Properties predicted by machine learning for real and hypothetical materials (not first-principles results):

[ML-r²SCAN] TiCrMn2Fe2Al2 (space group P-4m2): √⟨v_F²⟩ = 2.61 ×10⁵ m/s
[ML-r²SCAN+rVV10] Ba2SrGa2P4 (space group C2/m), at 300 K: frequency at which the normalised accumulated lattice thermal conductivity reaches 50% = 43.2 cm⁻¹
[ML-HSE06 + spin-orbit coupling] GaAs/Mg0.5625Zn0.4375Se heterostructure, coherently strained to (001)-oriented ZnSe0.9375Te0.0625: estimated band gap of GaAs = 1.24 eV
[ML-r²SCAN] AgAs3Ga2MgSb2 (space group Cc): r2SCAN band gap without spin-orbit coupling = 0.37 eV
[ML-r²SCAN] MoCo3 (space group P63/mmc): figure of merit ρ_0λ = 17.5 ×10⁻¹⁶ Ω m²
[ML-r²SCAN+rVV10 and r²SCAN] calcium magnesium selenide Ca3MgSe4 (space group Cmmm): Fröhlich electron-phonon coupling parameter for holes = 1.92
[ML-r²SCAN+rVV10] barium tin telluride BaSnTe2 (space group R-3m): bandgap pressure coefficient α_P = -34 meV/GPa
[ML-r²SCAN with HSE06 band edges] barium hafnium oxide Ba4Hf3O10 (space group I4/mmm), Cl_{O}, growth conditions giving the lowest defect formation energy (remark: further charges may be stable): energy of formation for net charge +1 with the electron chemical potential at the VBM = -2.27 eV